According to ML-r2SCAN, monoclinic Mn₂Pd₆Ag [C2/m] has an ωp of 3.68 eV.
According to ML-r2SCAN, Zr3MgN [Cmcm] has an unscreened plasma frequency ωp from the r²SCAN functional of 3.07 eV.
According to ML-r2SCAN, orthorhombic La₂ZnSn [Cmcm] has an ωp of 2.10 eV.
At the ML-r2SCAN level, monoclinic Cr₃Fe₂Co₄Mo₂₄ [C2/m] shows an ωp of 3.06 eV.
At the ML-r2SCAN level, orthorhombic LiLa₇Fe₆C₁₄ [Amm2] shows an ωp of 1.07 eV.
According to ML-r2SCAN, trigonal MnRu₃Ga₂ [P-3m1] has an ωp of 3.90 eV.
According to ML-r2SCAN, monoclinic Ca₈Ag₂Sn [C2/m] has an ωp of 2.28 eV.
According to ML-r2SCAN, tetragonal MoTc₄Si₃ [I4/mcm] has an ωp of 3.00 eV.